According to ML-HSE06 + SOC, In0.0625Ga0.9375As0.625P0.375/In0.125Ga0.875As on GaAs(001) (remark: this method failed a lab check) has an electron barrier from the first layer into the second of -0.28 eV.

At the ML-r²SCAN+rVV10 level, amorphous (La2O3)0.301(ZrO2)0.441(Al2O3)0.169(SiO2)0.088 (remark: a learned potential made the glass) shows a density of 5.25 g/cm³.

According to ML-r2SCAN, amorphous (Al2O3)0.724(WO3)0.276 (remark: a learned potential made the glass) has a static dielectric constant of 9.0.

According to an ML model of a dielectric-dependent hybrid + SOC, Ba0.5Ca0.5Sn0.75Ti0.25O3/PbHfO3 on CaZr0.5Ge0.5O3(001) (remark: this method failed a lab check) has a hole barrier from the first layer into the second of -1.44 eV.

At the ML-r2SCAN level, the (110) surface of Ag2Zn2Si (C2/c) shows a work function of 4.30 eV.

According to ML-r²SCAN+rVV10, amorphous (ZrO2)0.5(Ta2O5)0.22(TiO2)0.28 (remark: a learned potential made the glass) has a Young's modulus of 115 GPa.

According to ML-r2SCAN, Sr4TiNbGe6 (Cm, no. 8) has a shear modulus of 35.6 GPa.

According to ML-r²SCAN+rVV10 with HSE06 band edges, Mg substituting for La in LaPS4 (I4_1/acd, no. 142) (under the most favorable growth conditions for the defect) (remark: further charges may be stable) has a formation energy with Fermi level in mid gap of 0.69 eV.

According to ML-r2SCAN, the (104) surface of LiSmSi (P4/nmm) has a surface energy of 1.07 J/m².

According to ML-r²SCAN+rVV10, amorphous (ZnO)0.456(SnO2)0.374(Al2O3)0.111(Ga2O3)0.058 (remark: a learned potential made the glass) has a density of 5.56 g/cm³.

According to ML-r2SCAN, InZrTaN4(010) surface (P1, no. 1) has an ionization energy of 4.99 eV.

At the ML-r²SCANh level, BiCsO2 (Pca21) shows a static dielectric constant of 9.6.